Surrogate-model predictions for materials that may not exist (not first-principles results)

formula	space group	functional	result
monoclinic Bi₃NbO₇	Pm	ML-r²SCAN+U	estimated gap slope with log volume 1.81 eV
Ac(100) (Fm-3m)/AlNbO₄(110) (C2/m) stack	-	ML-r²SCAN+rVV10	shortest distance across 2.50 Å
monoclinic Ir₂La₄Mg₃	C2/m	ML-DFT (r2SCAN)	Young's modulus 51 GPa
tetragonal AuBCaPd₂	P4/mmm	ML-DFT (r2SCAN)	reflectance (633 nm) 53.1 %